Estimated by a model fitted to DFT

Calculations on interstitial Ga next to interstitial Ni in α-GaN with ML-estimated HSE06 yield an energy lowering upon pairing, Ga_i(+1) + Ni_i(0) + 2 e⁻ → Ga_i–Ni_i(-1) of 0.82 eV.
With ML-estimated HSE06, we obtain for sulfur replacing an oxygen atom next to a Be_i interstitial in polar orthorhombic HfO2 a binding energy of the complex formed via S_O(+4) + Be_i(+2) → S_O–Be_i(+6) of -1.06 eV.
With ML-predicted HSE06, we obtain for a fluorine atom occupying an oxygen site paired with a Sn_Al substitution in α-Al2O3 a binding energy associated with F_O(+1) + Sn_Al(-1) → F_O–Sn_Al(0) of 1.39 eV.
Calculations on oxygen substituting for nitrogen next to a Te_N substitution in wurtzite AlN with surrogate HSE06 yield an equilibrium binding energy at the conduction band's bottom of 1.23 eV.
Calculations on a nearest-neighbor pair of a Fe interstitial and Ta substituting for Ga in β-Ga2O3 with ML-predicted HSE06 yield a binding energy (positive if they attract) (between neutral defects) of 0.27 eV.
With ML-estimated HSE06, we obtain for the nearest-neighbour pair of a single Cl atom replacing O and P on the O sublattice in monoclinic ZrO2 [P21/c] a binding energy (positive if they attract) (Cl_O(+1) + P_O(+3) → Cl_O–P_O(+4)) of 0.29 eV.
With ML-predicted HSE06, we obtain for interstitial Cr next to interstitial Mn in Si-I a binding energy of the +2 complex of 0.35 eV.